{"formula": "Na4CS4", "sg": "P-421c", "xc": "ML-r²SCAN", "frequency of the highest longitudinal optical (LO) mode at the Γ point [cm^-1]": 910}
{"formula": "Bi4ZrSr4Ba3", "sg": "C2/c", "xc": "ML-r²SCAN+rVV10", "frequency of the highest longitudinal optical (LO) mode at the Γ point [cm^-1]": 161}
{"formula": "Ba2GeTe4", "sg": "P21/m", "xc": "ML-r²SCAN+rVV10", "frequency of the highest longitudinal optical (LO) mode at the Γ point [cm^-1]": 246}
{"formula": "BiTlO2", "sg": "P21", "xc": "ML-r²SCAN", "frequency of the highest longitudinal optical (LO) mode at the Γ point [cm^-1]": 582}
{"formula": "Li3Al7Cd4Te16", "sg": "P-1", "xc": "ML-r²SCAN+rVV10", "frequency of the highest longitudinal optical (LO) mode at the Γ point [cm^-1]": 373}
{"formula": "Na2F3", "sg": "Imma", "xc": "ML-r²SCAN", "frequency of the highest longitudinal optical (LO) mode at the Γ point [cm^-1]": 483}
{"formula": "GeAs4S8", "sg": "F-43m", "xc": "ML-r²SCAN+rVV10", "frequency of the highest longitudinal optical (LO) mode at the Γ point [cm^-1]": 391}
{"formula": "Ge3Bi2Te6Se3", "sg": "R3", "xc": "ML-r²SCAN+rVV10", "frequency of the highest longitudinal optical (LO) mode at the Γ point [cm^-1]": 270}
{"formula": "CaCsAsO4", "sg": "P21/c", "xc": "ML-r²SCAN", "frequency of the highest longitudinal optical (LO) mode at the Γ point [cm^-1]": 895}
{"formula": "Zn2SrP2", "sg": "P-3m1", "xc": "ML-r²SCAN", "frequency of the highest longitudinal optical (LO) mode at the Γ point [cm^-1]": 323}
{"formula": "Ca2LaNbO6", "sg": "Pc", "xc": "ML-r²SCAN", "frequency of the highest longitudinal optical (LO) mode at the Γ point [cm^-1]": 746}
{"formula": "Al2SbAs", "sg": "I-42d", "xc": "ML-r²SCAN+rVV10", "frequency of the highest longitudinal optical (LO) mode at the Γ point [cm^-1]": 373}
{"formula": "Mg3Mn2O8", "sg": "Cmce", "xc": "ML-r²SCAN+U", "frequency of the highest longitudinal optical (LO) mode at the Γ point [cm^-1]": 897}
{"formula": "NbYO4", "sg": "C2/c", "xc": "ML-r²SCAN", "frequency of the highest longitudinal optical (LO) mode at the Γ point [cm^-1]": 835}
{"formula": "SnCu2BaSeS3", "sg": "P1", "xc": "ML-r²SCAN+rVV10", "frequency of the highest longitudinal optical (LO) mode at the Γ point [cm^-1]": 365}
{"formula": "SrY2Te4", "sg": "Fd-3m", "xc": "ML-r²SCAN+rVV10", "frequency of the highest longitudinal optical (LO) mode at the Γ point [cm^-1]": 195}
{"formula": "Tb2PdS2O14Te2", "sg": "P-1", "xc": "ML-r²SCAN", "frequency of the highest longitudinal optical (LO) mode at the Γ point [cm^-1]": 1232}
{"formula": "FeCd2AgSe2S2", "sg": "Cm", "xc": "ML-r²SCAN+rVV10", "frequency of the highest longitudinal optical (LO) mode at the Γ point [cm^-1]": 346}
{"formula": "ordered Sr0.5Ca2.5P2", "sg": "P-3m1", "xc": "ML-r²SCAN+rVV10", "frequency of the highest longitudinal optical (LO) mode at the Γ point [cm^-1]": 341}
{"formula": "Cs2RuCl2F4", "sg": "Fmmm", "xc": "ML-r²SCAN", "frequency of the highest longitudinal optical (LO) mode at the Γ point [cm^-1]": 582}
{"formula": "PdVNa5S9O29", "sg": "Pm", "xc": "ML-r²SCAN", "frequency of the highest longitudinal optical (LO) mode at the Γ point [cm^-1]": 1349}
{"formula": "SrAl2F8", "sg": "P2/c", "xc": "ML-r²SCAN+rVV10", "frequency of the highest longitudinal optical (LO) mode at the Γ point [cm^-1]": 786}
{"formula": "Mn3Rb4Cl10", "sg": "I4/mmm", "xc": "ML-r²SCAN+U+rVV10", "frequency of the highest longitudinal optical (LO) mode at the Γ point [cm^-1]": 288}
{"formula": "Ba2SiTe2S2", "sg": "P21/m", "xc": "ML-r²SCAN+rVV10", "frequency of the highest longitudinal optical (LO) mode at the Γ point [cm^-1]": 507}
{"formula": "Cd3SrO4", "sg": "Pm-3m", "xc": "ML-r²SCAN+rVV10", "frequency of the highest longitudinal optical (LO) mode at the Γ point [cm^-1]": 485}
{"formula": "YCa3BaP5", "sg": "Amm2", "xc": "ML-r²SCAN+rVV10", "frequency of the highest longitudinal optical (LO) mode at the Γ point [cm^-1]": 400}
{"formula": "WPb3N4", "sg": "I-43m", "xc": "ML-r²SCAN", "frequency of the highest longitudinal optical (LO) mode at the Γ point [cm^-1]": 927}
{"formula": "Sr5K3As10P5", "sg": "Pmmn", "xc": "ML-r²SCAN", "frequency of the highest longitudinal optical (LO) mode at the Γ point [cm^-1]": 416}
{"formula": "ordered GaSb0.5P0.5", "sg": "P-4m2", "xc": "ML-r²SCAN+rVV10", "frequency of the highest longitudinal optical (LO) mode at the Γ point [cm^-1]": 345}
{"formula": "SrBa3SiGe3As8", "sg": "P63", "xc": "ML-r²SCAN+rVV10", "frequency of the highest longitudinal optical (LO) mode at the Γ point [cm^-1]": 408}
{"formula": "Ra2CdBr6", "sg": "P-3", "xc": "ML-r²SCAN+rVV10", "frequency of the highest longitudinal optical (LO) mode at the Γ point [cm^-1]": 170}
{"formula": "MgNa2SiO4", "sg": "Pc", "xc": "ML-r²SCAN", "frequency of the highest longitudinal optical (LO) mode at the Γ point [cm^-1]": 1013}